Estimates, from a fitted model

Importantly, the ML-estimated band gap of the sodium barium nitride NaBaN is 0.97 eV. Importantly, the ML-estimated band gap of the strontium molybdenum oxide Sr2MoO5 is 3.46 eV.